ML estimates for materials that may not exist:

Task: estimate the ML-r²SCAN result for monoclinic Zr2Rh5Pt in #10.
Answer: E_coh with spin-orbit coupling 6.15 eV atom⁻¹

Task: estimate the ML-r²SCAN result for Ag9Ga2Ni in P4/mmm.
Answer: absorptive part of the interband relative permittivity at 0.75 eV 48.6